{"compound": "In2TeO6", "space_group": "P42/mnm", "method": "ML-r2SCAN+U and HSE06", "clamped-ion dielectric permittivity ε(∞)": 3.91}